Calculated results with some random noise added

silicon, Au substitutional paired with a S substitutional | approximate HSE | binding energy E_b (neutral defects, positive if bound): 2.24 eV
monoclinic zirconium dioxide [P2_1/c, #14], substitutional Ga on the Zr site paired with substitutional Ta on the Zr site | approximate HSE | binding energy E_b (neutral defects, positive if bound): 4.15 eV
alpha-quartz silicon dioxide, substitutional N on the O site paired with substitutional Zr on the Si site | approximate HSE | binding energy E_b (N_O^{0} + Zr_Si^{0} ⇌ (N_O–Zr_Si)^{0}, positive if bound): -0.36 eV
monoclinic HfO2 [P21/c], La on Hf's site next to N on O's site | approximate HSE | binding energy E_b (La_Hf^{-} + N_O^{-} ⇌ (La_Hf–N_O)^{2-}, positive if bound): -0.36 eV
gallium(III) nitride, substitutional Mn on the Ga site paired with a N self-interstitial | approximate HSE | binding energy E_b (Mn_Ga^{+} + N_i^{+} ⇌ (Mn_Ga–N_i)^{2+}, positive if bound): 0.71 eV
aluminum nitride, substitutional Ga on the Al site paired with substitutional O on the N site | approximate HSE | binding energy E_b (neutral defects, positive if bound): 0.9 eV
zinc-blende boron nitride, substitutional C on the B site paired with substitutional Mg on the B site | approximate HSE | binding energy E_b (neutral defects, positive if bound): 5.68 eV
alpha-Al2O3 [R-3c], Hf on Al's site next to N on O's site | approximate HSE (remark: Hf_Al–N_O(+4) may not be converged) | binding energy E_b (Hf_Al^{+} + N_O^{3+} ⇌ (Hf_Al–N_O)^{4+}, positive if bound): -1.03 eV
zinc telluride, substitutional P on the Te site paired with a Te vacancy | approximate HSE (remark: P_Te–v_Te can rearrange into a lower defect; v_Te can rearrange into a lower defect) | binding energy E_b (Fermi level in the middle of the gap, positive if bound): 0.47 eV
ordered Hf0.5Zr0.5O2 [Pc, #7], substitutional N on the O site paired with substitutional W on the Hf site, modeled as an ordered alloy | approximate HSE (remark: some electrons of N_O–W_Hf(-5) may be the host's own; N_O–W_Hf(-5) may not be converged; some electrons of W_Hf(-4) may be the host's own; a level of N_O–W_Hf may be missing) | binding energy E_b (N_O^{-} + W_Hf^{4-} ⇌ (N_O–W_Hf)^{5-}, positive if bound): -0.93 eV
bixbyite indium(III) oxide [Ia-3, #206], substitutional Mo on the In site paired with an O self-interstitial | approximate HSE | binding energy E_b (Mo_In^{+} + O_i^{0} ⇌ (Mo_In–O_i)^{+}, positive if bound): 2.54 eV
alpha-SnO [P4/nmm], Ga on Sn's site next to Na on Sn's site | approximate HSE | binding energy E_b (Fermi level at the valence band maximum, positive if bound): 0.26 eV
4H-silicon carbide, substitutional Al on the Si site paired with substitutional F on the C site | approximate HSE | binding energy E_b (Al_Si^{-} + F_C^{3+} ⇌ (Al_Si–F_C)^{2+}, positive if bound): 2.49 eV
β-silicon nitride, substitutional C on the N site paired with substitutional Ge on the Si site | approximate HSE (remark: some electrons of C_N–Ge_Si(-3) may be the host's own) | binding energy E_b (C_N^{-} + Ge_Si^{2-} ⇌ (C_N–Ge_Si)^{3-}, positive if bound): -1.11 eV
cubic scandia [Ia-3, #206], Sc vacancy paired with interstitial H | approximate HSE | binding energy E_b (V_Sc^{-} + H_i^{+} ⇌ (V_Sc–H_i)^{0}, positive if bound): 1.56 eV
zinc-blende Si0.5Ge0.5, substitutional C on the Si site paired with interstitial F, modeled as an ordered alloy | approximate HSE (remark: C_Si–F_i(-1) can rearrange into a lower defect; C_Si(0) can rearrange into a lower defect; F_i can rearrange into a lower defect) | binding energy E_b (C_Si^{0} + F_i^{-} ⇌ (C_Si–F_i)^{-}, positive if bound): -0.31 eV
rhombohedral perovskite LAO, substitutional Ca on the La site paired with substitutional Mg on the Al site | approximate HSE (remark: the host may rearrange around Ca_La–Mg_Al(+1)) | binding energy E_b (Ca_La^{0} + Mg_Al^{+} ⇌ (Ca_La–Mg_Al)^{+}, positive if bound): 1.14 eV
beta-gallium(III) oxide [C2/m, #12], substitutional Mg on the Ga site paired with substitutional Zn on the Ga site | approximate HSE | binding energy E_b (neutral defects, positive if bound): 0.71 eV
indium(III) phosphide, substitutional N on the P site paired with an In vacancy | approximate HSE (remark: N_P–v_In(+1) can rearrange into a lower defect; the host may rearrange around N_P–v_In(+1); N_P–v_In can rearrange into a lower defect; v_In can rearrange into a lower defect) | binding energy E_b (Fermi level in the middle of the gap, positive if bound): 0.53 eV
magnesia, substitutional Al on the Mg site paired with substitutional Ti on the Mg site | approximate HSE | binding energy E_b (Al_Mg^{+} + Ti_Mg^{0} ⇌ (Al_Mg–Ti_Mg)^{+}, positive if bound): -0.34 eV
carbon [Fd-3m, #227], B substitutional paired with a Be substitutional | approximate HSE | binding energy E_b (B_C^{-} + Be_C^{0} ⇌ (B_C–Be_C)^{-}, positive if bound): 0.89 eV
CuAu-I ordered InGaAs2 [P-4m2], Zn on Ga's site next to a vacancy of As, an ordered alloy | approximate HSE | binding energy E_b (Zn_Ga^{-} + V_As^{+} ⇌ (Zn_Ga–V_As)^{0}, positive if bound): 0.82 eV
gallium(III) phosphide, substitutional Mg on the Ga site paired with substitutional Zn on the Ga site | approximate HSE | binding energy E_b (Mg_Ga^{-} + Zn_Ga^{-} + h⁺ ⇌ (Mg_Ga–Zn_Ga)^{-}, positive if bound): 0.53 eV